{"formula": "Ca1 Ir1 Mg1 Sn1", "sg": "C2/m, #12", "xc": "ML-r2SCAN", "reflectance (550 nm) [%]": 48.2}
{"formula": "Ge2 Te5 Y5", "sg": "I4/mmm, #139", "xc": "ML-r2SCAN", "states at Fermi level [per eV per atom]": 0.218}
{"formula": "BeMnTe4", "sg": "P21/c", "xc": "ML-r2SCAN+rVV10", "hole density of states mass [m_e]": 0.98}
{"formula": "Sn4TeSe2S", "sg": "P2/m", "xc": "ML-r2SCAN+rVV10", "cohesive energy with spin-orbit coupling [eV/atom]": 3.30}
{"formula": "Ge4 In1 La2 Pd3", "sg": "P-4m2, #115", "xc": "ML-r2SCAN", "absorption of a small sphere in water (700 to 1350 nm) [μm²/μm³]": 7.07}
{"formula": "PtTe4", "sg": "P21/m", "xc": "ML-r2SCAN+rVV10", "cohesive energy [eV/atom]": 3.37}
{"formula": "SrAl2GeO4", "sg": "P2/c", "xc": "ML-r2SCAN", "density [g/cm³]": 3.80}
{"formula": "Al2 Ir1 Pd1 Rh6", "sg": "Pm-3m, #221", "xc": "ML-r2SCAN", "vibrational free energy (200 K) [meV/atom]": 14.4}
{"formula": "As3 B2 Ba2 Ni5 Sr3", "sg": "R3m, #160", "xc": "ML-r2SCAN", "mean interband ε2 from 800 to 2500 nm": 18.7}
{"formula": "As1 Ge1 Nb1 O6", "sg": "P42nm, #102", "xc": "ML-r2SCAN", "largest thickness coupling k2 [%]": 1.72}
{"formula": "NiTc2O8", "sg": "P-3m1", "case": "at 300 K", "xc": "ML-r2SCAN", "frequency below which heat is carried (90%) [cm-1]": 170}
{"formula": "Be1 Cl4 Li2", "sg": "Pnma, #62", "case": "H interstitial", "xc": "ML-r2SCAN, against HSE06's band edges", "defect's deepest level, from the nearer band edge [eV]": 3.55}